Neural-network predictions for materials that may not exist

formula; functional; remark; interfacial work of separation [J/m2]
Pnma SrV2O6(001) on R3m BaTiO3(11-20); ML-r2SCAN+rVV10; this method failed a lab check; 1.12
monoclinic Y₂MoO₆(010)/tetragonal ZnP₂(001) stack; ML-r2SCAN+rVV10; this method failed a lab check; 0.81